Estimates, from a fitted model

For each compound: ML-estimated thermal conductivity λ [W/m·K]; ML-estimated ΔH_f [eV/at.]
tin platinum sulfide (SnPtS₃) is 6.3 -0.51
SbPtPd is 11.3 -0.47
magnesium beryllium telluride (Mg₀.₉₅Be₀.₀₅Te) is 4.49 -1.03
AgAsO2 is 1.17 -0.96
Cs₃HfBr₃Cl₄ is 0.421 -2.16
rubidium indium telluride (RbInTe₂) is 0.94 -0.81
Hf₄Al₂Te₂Pt is 5.00 -0.82
Cs5LaCr2Ti2O14 is 1.04 -2.57